Estimates for ideal, clean interfaces

Co₂MnAl (111)/Bi₂O₂S (021) interface
functional: estimated r2SCAN+rVV10
remark: this method failed a lab check: work of separation
work of separation: 2.11 J/m²

TiSi₂ (001) (Fddd)/Pt₂Ge (101̄0) interface
functional: estimated r2SCAN+rVV10
work of separation: 3.61 J/m²

ZnSe₂ (100)/CaMoO₄ (101) interface
functional: estimated r2SCAN+rVV10
work of separation: 0.32 J/m²

P-3m1 Sb2Te(0001) on I4/m Nb5Te4(110)
functional: estimated r2SCAN+rVV10
work of separation: 0.33 J/m²

NbPd₃ (112)/Sc₂C (0001) interface
functional: estimated r2SCAN+rVV10
work of separation: 3.52 J/m²

Nb₃Sn (100)/BaMoO₃ (110) interface
functional: estimated r2SCAN+rVV10
work of separation: 2.12 J/m²

ZnWO₄ (111)/ThSiO₄ (110) interface
functional: estimated r2SCAN+rVV10
work of separation: 0.72 J/m²

Ti₃Al (101̄0)/Au (111) interface
functional: estimated r2SCAN+rVV10
work of separation: 3.73 J/m²

Rb₂Se (110)/AlGaN₂ (100) [wurtzite (11-20)] interface
functional: estimated r2SCAN+rVV10
work of separation: 0.67 J/m²

Ni₃C (101̄4)/BaS₃ (001) interface
functional: estimated r2SCAN+rVV10
remark: this method failed a lab check: work of separation
work of separation: 2.27 J/m²

FeNi₃ (110)/Ti₃Se₄ (101̄0) interface
functional: estimated r2SCAN+rVV10
work of separation: 2.63 J/m²

NbSe₂ (0001)/tetragonal HfO₂ (001) interface
functional: estimated r2SCAN+rVV10
remark: this method failed a lab check: work of separation
work of separation: 0.33 J/m²

Cd (0001) on scheelite-type SrMoO₄ (001)
functional: estimated r2SCAN+rVV10
remark: this method failed a lab check: a work of adhesion's change between two substrates
work of separation: 0.38 J/m²

Te (101̄0)/InS (010) interface
functional: estimated r2SCAN+rVV10
work of separation: 0.25 J/m²

cubic CdS (100)/BaPbO₃ (001) interface
functional: estimated r2SCAN+rVV10
work of separation: 1.18 J/m²

BaPd (010)/CsH (100) interface
functional: estimated r2SCAN+rVV10
remark: this method failed a lab check: work of separation
work of separation: 0.6 J/m²

WC (101̄0)/BaSe₃ (101) interface
functional: estimated r2SCAN+rVV10
remark: this method failed a lab check: work of separation
work of separation: 0.91 J/m²

Pbcn Rh2O3(001) on F-43m InP(110)
functional: estimated r2SCAN+rVV10
work of separation: 1.99 J/m²

PtGe (001)/ErSb (100) interface
functional: estimated r2SCAN+rVV10
work of separation: 1.4 J/m²

NdMg₂ (100)/PtSn (101̄1) interface
functional: estimated r2SCAN+rVV10
work of separation: 3.09 J/m²

MnIr (101)/CrB₄ (001) interface
functional: estimated r2SCAN+rVV10
work of separation: 4.51 J/m²

CuInS₂ (101)/rhombohedral MoS₂ (0001) interface
functional: estimated r2SCAN+rVV10
work of separation: 0.26 J/m²

K (111)/Ba₃SnO (111) interface
functional: estimated r2SCAN+rVV10
work of separation: 0.6 J/m²

SrF₂ (111)/RbSmS₂ (0001) interface
functional: estimated r2SCAN+rVV10
work of separation: 0.15 J/m²

Se (101̄0)/BaZrN₂ (001) interface
functional: estimated r2SCAN+rVV10
work of separation: 0.76 J/m²

Pd₂₀Te₇ (112̄0)/Co₂Si (100) interface
functional: estimated r2SCAN+rVV10
work of separation: 3.16 J/m²

Ni₂In₃ (011̄1)/BaAu₂P₄ (001) interface
functional: estimated r2SCAN+rVV10
remark: this method failed a lab check: work of separation
work of separation: 1.62 J/m²

Pt₃Sn (111) on TaN-terminated TaN (101̄1) (tungsten carbide type)
functional: estimated r2SCAN+rVV10
remark: this method has passed no lab check, and failed one on pairs that react
work of separation: 2.84 J/m²

Fm-3m VN(100) on Fm-3m Ba2MgWO6(100)
functional: estimated r2SCAN+rVV10
remark: this method failed a lab check: work of separation
work of separation: 2.36 J/m²

In (110)/Au (100) interface
functional: estimated r2SCAN+rVV10
work of separation: 2.04 J/m²

Pnma SrNbO3(010) on I-42m Cu2CdSnS4(001)
functional: estimated r2SCAN+rVV10
remark: this method failed a lab check: work of separation
work of separation: 1.76 J/m²

C2/c Ta6S(001) on Pnma Ni2Si(001)
functional: estimated r2SCAN+rVV10
work of separation: 5.09 J/m²